Learned estimates of DFT results for real and hypothetical materials

With ML-r2SCAN with HSE06 band edges, we obtain for a B-on-Mo antisite (BMo) in B2Mo3O12 in Pbcn (remark: further charges may be stable) a (0/-1) acceptor level below the conduction band of 2.13 eV.
Calculations on a C substitutional on P (CP) in Zn2GeSiP4 in I-4 with ML-HSE (remark: further charges may be stable) yield a (0/-1) acceptor level below the conduction band of 1.87 eV.
Calculations on a P substitutional on S (PS) in MgAg2GeS4 in I-4 with ML-r2SCAN with HSE06 band edges (remark: further charges may be stable) yield a (0/-1) acceptor level below the conduction band of 1.13 eV.
Calculations on a Be substitutional on B (BeB) in FeBSe3 in Cc with ML-r2SCAN with HSE06 band edges (remark: further charges may be stable) yield a (0/-1) acceptor level below the conduction band of 1.14 eV.
Calculations on Re vacancy in Re2TeSe2S in P-1 with ML-r2SCAN+rVV10 with HSE06 band edges (remark: further charges may be stable) yield a (0/-1) acceptor level below the conduction band of 0.36 eV.
With ML-HSE, we obtain for a P substitutional on S (PS) in strontium tin sulfide SrSn3S4 in Pm (remark: further charges may be stable) a (0/-1) acceptor level below the conduction band of 1.11 eV.
With ML-HSE, we obtain for Ga on Ge's site in Ge3TeSe2 in P3m1 (remark: further charges may be stable) a (0/-1) acceptor level below the conduction band of 0.62 eV.
With ML-HSE, we obtain for a Li substitutional on Zn (LiZn) in cesium terbium zinc selenide CsTbZnSe3 in Cmcm (remark: further charges may be stable; 4f levels left out) a (0/-1) acceptor level below the conduction band of 2.74 eV.
With ML-r2SCAN+rVV10 with HSE06 band edges, we obtain for an Au-on-Ag antisite (AuAg) in AuAg2PSe4 in Pmn2_1 (remark: further charges may be stable) a (0/-1) acceptor level below the conduction band of 0.09 eV.
With ML-r2SCAN+rVV10 with HSE06 band edges, we obtain for a N substitutional on O (NO) in ZnGa2NiTeMoO10 in P-1 (remark: further charges may be stable) a (0/-1) acceptor level below the conduction band of 2.53 eV.
Calculations on a Mg substitutional on In (MgIn) in silver indium gallium telluride Ag2InGaTe4 in I-4 with ML-HSE (remark: further charges may be stable) yield a (0/-1) acceptor level below the conduction band of 1.11 eV.
Calculations on an Al substitutional on Mg (AlMg) in cesium magnesium hydride Cs4Mg3H10 in Cmce with ML-DD-RSH-CAM (remark: further charges may be stable) yield a (0/-1) acceptor level below the conduction band of 0.74 eV.
Calculations on the Hf self-interstitial (Hf_i) in thallium silver hafnium sulfide TlAgHfS3 in P2_1/m with ML-r2SCAN+rVV10 with HSE06 band edges (remark: further charges may be stable) yield a (0/-1) acceptor level below the conduction band of 0.11 eV.
Calculations on a Cl substitutional on O (ClO) in Lu2O4 in C2/m with ML-HSE (remark: further charges may be stable) yield a (0/-1) acceptor level below the conduction band of 3.01 eV.
With ML-HSE, we obtain for a S monovacancy (VS) in actinium sesquisulfide in R-3c (remark: further charges may be stable) a (0/-1) acceptor level below the conduction band of 0.13 eV.
With ML-HSE, we obtain for a N substitutional on Te (NTe) in MgCu2SiTeSe3 in Cm (remark: further charges may be stable) a (0/-1) acceptor level below the conduction band of 1.77 eV.
Calculations on V on Hf's site in Hf2TiS6 in C2/m with ML-r2SCAN+rVV10 with HSE06 band edges (remark: further charges may be stable) yield a (0/-1) acceptor level below the conduction band of 0.79 eV.
With ML-r2SCAN with HSE06 band edges, we obtain for Co on Zn's site in SrZnAsF in P4/nmm (remark: further charges may be stable) a (0/-1) acceptor level below the conduction band of 0.56 eV.
With ML-HSE, we obtain for a N substitutional on O (NO) in strontium titanium uranium oxide SrTiUO6 in P312 (remark: further charges may be stable) a (0/-1) acceptor level below the conduction band of 2.20 eV.
Calculations on a C substitutional on P (CP) in magnesium silver phosphide MgAgP in P-31m with ML-r2SCAN with HSE06 band edges (remark: further charges may be stable) yield a (0/-1) acceptor level below the conduction band of 0.57 eV.
With ML-r2SCAN+rVV10 with HSE06 band edges, we obtain for N on S's site in BS2 in P21/c (remark: further charges may be stable) a (0/-1) acceptor level below the conduction band of 2.17 eV.
Calculations on Br on S's site in Co2BeSiSb3S in Cm with ML-r2SCAN with HSE06 band edges (remark: further charges may be stable) yield a (0/-1) acceptor level below the conduction band of 0.12 eV.
Calculations on a P substitutional on Se (PSe) in SnSeS in P3m1 with ML-r2SCAN+rVV10 with HSE06 band edges (remark: further charges may be stable) yield a (0/-1) acceptor level below the conduction band of 0.80 eV.
Calculations on a Si-on-P antisite (SiP) in chalcopyrite cadmium silicon diphosphide with ML-HSE (remark: further charges may be stable) yield a (0/-1) acceptor level below the conduction band of 1.19 eV.
With ML-r2SCAN+rVV10 with HSE06 band edges, we obtain for a Pb substitutional on Bi (PbBi) in BiSb3Te6 in R-3m (remark: further charges may be stable) a (0/-1) acceptor level below the conduction band of 0.51 eV.
With ML-r2SCAN+rVV10 with HSE06 band edges, we obtain for a C substitutional on Te (CTe) in BaGeSiTe4 in P2_1/m (remark: further charges may be stable) a (0/-1) acceptor level below the conduction band of 0.86 eV.
With ML-r2SCAN with HSE06 band edges, we obtain for a N substitutional on O (NO) in AlScMgSiO6 in P-1 (remark: further charges may be stable) a (0/-1) acceptor level below the conduction band of 4.31 eV.
With ML-DD-RSH-CAM, we obtain for Si on Sb's site in SbO(AsO4) in P212121 (remark: further charges may be stable) a (0/-1) acceptor level below the conduction band of 2.86 eV.
With ML-DD-RSH-CAM, we obtain for a Cd monovacancy (VCd) in ordered CdTe0.75Se0.25 in I-42m (remark: further charges may be stable) a (0/-1) acceptor level below the conduction band of 1.06 eV.
With ML-DD-RSH-CAM, we obtain for a N monovacancy (VN) in Ba2Si5N8 in Pmn2_1 (remark: further charges may be stable) a (0/-1) acceptor level below the conduction band of 0.83 eV.
With ML-r2SCAN+rVV10 with HSE06 band edges, we obtain for a Te monovacancy (VTe) in AlLiTeSe in Cc (remark: further charges may be stable) a (0/-1) acceptor level below the conduction band of 0.77 eV.
Calculations on a Te substitutional on P (TeP) in boron monophosphide in F-43m with ML-DD-RSH-CAM (remark: further charges may be stable) yield a (0/-1) acceptor level below the conduction band of 0.01 eV.